Formula; Symmetry; Method; Estimated smallest direct band-gap energy Eg,dir [eV]
KFeV2O7; C2; ML-HSE06; 3.7